CdSe (P6_3mc, hexagonal), Br_Se, in the growth regime where the defect forms most readily / ML-r2SCAN+rVV10 with HSE06 band edges (remark: further charges may be stable) / formation energy with Fermi level at valence band top (charge +1): -1.02 eV
La3MgGa3Ge2O14 (P321, trigonal), Sb_Ge, in the growth regime where the defect forms most readily / ML-r2SCAN with HSE06 band edges (remark: further charges may be stable) / formation energy with Fermi level at valence band top (charge +1): -2.37 eV